Properties predicted by machine learning for known or invented materials (not calculations)

an ML model of the study of adsorption in HSE06 (starting from r²SCAN+rVV10's structures) gives a (31-1) slab of ordered SrI<sub>1.5</sub>Br<sub>0.5</sub> (C2/m) an adsorption energy of CO by HSE06 of -0.18 eV.
ML-r²SCAN+rVV10 with HSE06 band edges predicts that the rhombohedral CuRhO<sub>2</sub>(10-14)/tetragonal PbTiO<sub>3</sub>(100) heterojunction has a valence offset (film less substrate) of 0.56 eV.